B–Zn–Hf–O–N glass (26.6 at.% B, 9.7 at.% Zn, 5.9 at.% Hf, 50.2 at.% O and 7.5 at.% N); ML-r2SCAN+rVV10 (remark: a learned potential made the glass); density: 4.20 g/cm³
interface of Cd0.375Zn0.625Te with GaSb (substrate: GaSb(001)); ML-HSE06 + spin-orbit coupling (remark: this method failed a lab check); hole barrier from the first layer into the second: -0.65 eV
CsAuBr2 (space group R-3m, rhombohedral); ML-r2SCAN and r2SCAN+rVV10; electronic permittivity: 2.71
BaY2F8 (space group P4/mmm, tetragonal); ML-r2SCAN; formation energy: -3.92 eV per atom
WN in contact with Si(110); ML-r2SCAN with HSE06 band edges (remark: this method failed a lab check); electron barrier: 0.31 eV
AgCuF4(0 1 0) (space group P-1, triclinic); ML-r2SCAN+rVV10; surface energy: 0.50 J/m²
Sc2Pt2P(2 0 1) (space group P4/mbm, tetragonal); ML-r2SCAN; adsorption energy of H2O by r2SCAN: -0.91 eV
SnSrF(0001) (space group P-6m2, hexagonal); ML-r2SCAN; work function: 2.97 eV
Ta–Bi–B–O glass (17.2 at.% Ta, 10.9 at.% Bi, 5 at.% B and 66.9 at.% O); ML-r2SCAN+rVV10 (remark: a learned potential made the glass); Young's modulus: 68 GPa
ZrCuAl2 (space group P4/mmm, tetragonal); ML-PBEsol; shear modulus: 76 GPa
Cd2GeO4 (space group P-42m); ML-r2SCAN+rVV10; formation energy: -1.51 eV per atom
Y2Se3 (space group R-3c), (0001) surface; ML-r2SCAN; ionization potential: 7.14 eV
In0.9375Ga0.0625As/Cd0.125Mg0.875Te on InP0.4375Sb0.5625(001); ML-HSE06 + spin-orbit coupling (remark: this method failed a lab check); hole barrier from the first layer into the second: 0.75 eV
Nb3SCl7 homobilayer; ML-r2SCAN+rVV10 (remark: this method failed a lab check); work of separation: 0.240 J/m²
BaSm2O4 (space group Pnma, orthorhombic); ML-r2SCAN (remark: 4f levels left out); estimated band gap: 3.70 eV
interface of Sr0.5Pb0.5Hf0.25Ge0.75O3 with YIn0.25Al0.75O3 (substrate: Sr0.5Pb0.5Hf0.25Ge0.75O3(001)); an ML model of a dielectric-dependent hybrid + spin-orbit coupling (remark: this method failed a lab check); hole barrier from the first layer into the second: 0.91 eV
HgCuF4 (space group R-3, rhombohedral); ML-r2SCAN+U; formation energy: -1.72 eV per atom
ScZrCoPt (space group F-43m, cubic); ML-r2SCAN; bulk modulus: 142 GPa
a-Al2O3/largely disordered Pb3Ir interface; ML-r2SCAN (remark: a learned potential made the glass; this method failed a lab check); effective work function: 4.00 eV
Mo2Au6ZnIn (space group P-3m1, trigonal); ML-r2SCAN; plasma frequency: 5.03 eV
a-HfO2/Bi3Ti interface; ML-r2SCAN (remark: a learned potential made the glass; this method failed a lab check); effective work function: 4.00 eV
Zn3Au on amorphous HfO2 with 7 O/nm² between them; ML-r2SCAN (remark: a learned potential made the glass; this method failed a lab check); effective work function: 4.65 eV
Cr3NiP2(1 1 0) (space group Pmc21, orthorhombic); ML-r2SCAN; work function: 4.32 eV
Ti7Rh10Mg3(0 0 1) (space group Cm, monoclinic); ML-RPBE; adsorption energy of OH by RPBE: -1.04 eV